These calculated values have been blurred a little, so none is exact

According to approximate HSE06 hybrid DFT, the Nb_Hf-F_i associate in monoclinic HfO2 (remark: Nb_Hf–F_i can rearrange into a lower defect; the host may rearrange around F_i(0); F_i can rearrange into a lower defect) has an E_bind for (Nb_Hf–F_i)[1+] formed from Nb_Hf[1+] + F_i[0] (positive = bound) of 0.26 eV.